A machine-learned model estimated all of the following values to approximate the stated functional; they are not calculations or measurements. Some random noise has been added.

The surrogate HSE06 result for the defect-defect binding energy of the Ni_i defect as a nearest neighbour of a single Mo interstitial in Si (remark: all defects neutral) is 1.3 eV.
The association energy (energy released on pairing, with all species neutral) obtained with surrogate HSE06 for the Ag_i defect and the Mn_i defect side by side in SiGe is 0.2 eV.
We consider the Cr interstitial immediately neighbouring one Co atom in an interstitial position in Ge, for which the surrogate HSE06 pair binding energy (neutral charge states, negative if unbound) is 1.1 eV.
Method: surrogate HSE06; property: pair binding strength (energy by which the neutral pair lies below its separate neutral constituents); structure: a single Ag atom replacing Ge directly beside one Bi atom in place of a host Si atom in SiGe, ordered as zinc blende (the real alloy is random); value: 1.68 eV.
Method: surrogate HSE06; property: total binding energy; structure: the vacancy-dopant cluster Sb2Bi2V in Si (Fd-3m) (remark: all defects neutral); value: 6.4 eV.
What does surrogate HSE06 give for the pair dissociation energy (energy needed to split the neutral pair into isolated neutral defects) of germanium with Hf at a site normally held by Ge sitting right next to a single Zr interstitial? 1.29 eV.
Question: For Zr on a host lattice site and the Fe interstitial on neighbouring sites in silicon (remark: all defects neutral), what is the binding energy in surrogate HSE06? Answer: about 1.4 eV.
Applied to an extra Ru atom between lattice sites in the first coordination shell of an interstitial Co atom in SiGe, ordered as zinc blende (the real alloy is random), surrogate HSE06 gives the neutral complex binding energy as 0.99 eV.
Modelling Au at an interstitial site directly beside one Ag atom in an interstitial position in SiGe, ordered as zinc blende (the real alloy is random) (remark: all defects neutral) with surrogate HSE06, one finds that the defect-pair binding energy is 0.9 eV.
